Al₅Nb₂Ni₆ [Pm3̄, #200] | ML-DFT-r2SCAN | estimated band gap: 0.00 eV
Er2LuTaSb2O12 [P3] | ML-DFT-HSE06 | clamped-ion dielectric permittivity ε(∞): 3.89
NO₅Ti₂ [C2/c, #15], (132̄) surface | ML-r2SCAN+U | surface energy σ: 0.65 J m-2
Y4Cd4In3SnBi8 [P2/m] | ML-r2SCAN+rVV10 | modulus of elasticity in shear: 20.0 GPa
Ba₃Ga₂O₆ [I4/mmm, #139], (114) surface | ML-DFT-r2SCAN | surface energy σ: 0.76 J m-2
Mg4SbPd5 [P4/mmm] | ML-DFT-r2SCAN | estimated band gap: 0.00 eV
σ-Nb₂Rh, (100) surface | ML-DFT-r2SCAN | surface energy σ: 2.58 J m-2
69.3SiO₂·30.7Y₂O₃ glass | an ML model of a learned potential | ρ_mass: 3.74 g/cm³
TiN(001) on HfGeO4(001) (scheelite structure) | ML-r2SCAN+rVV10 with HSE06 band edges | φ_Bn: 1.32 eV
Br₅Cs₂I₁₃Rb₁₂Te [P1̄, #2] | ML-r2SCAN+rVV10 | electron effective mass m*: 5.7 mₑ
CRhScTa₂ [P4/mmm, #123] | ML-DFT-r2SCAN | intraband plasma frequency: 3.53 eV
Cu₂In₂S₃Se [C2, #5], point defect Hᵢ | an ML model of the study of a defect (r2SCAN, against HSE06's band edges) (remark: further charges may be stable) | formation energy of the defect with the Fermi level at mid-gap, under growth conditions that favour it: 1.36 eV
Ag₂Bi₂P₃Sb₃ [Pmmm, #47] | ML-DFT (LDA) | modulus of elasticity in shear: 25.5 GPa
LaInO₃–Ca₀.₅Sr₀.₅HfO₃ heterointerface, pseudomorphic on Ba₀.₅Pb₀.₅Hf₀.₇₅Sn₀.₂₅O₃(001) | an ML model of a dielectric-dependent hybrid with spin–orbit coupling (remark: this method failed a lab check) | band offset CBM(Sr₀.₅Ca₀.₅HfO₃) − CBM(LaInO₃): 0.96 eV
BeCd3Te4 [I-42m], Te on Cd's site | ML-DFT-HSE06 (remark: further charges may be stable) | (0/+1) CTL above the VBM: 0.44 eV
La₃V–HfO₂ interface | ML-DFT-r2SCAN (remark: a learned potential made the glass) | unrelaxed W_ad: 3.22 J m-2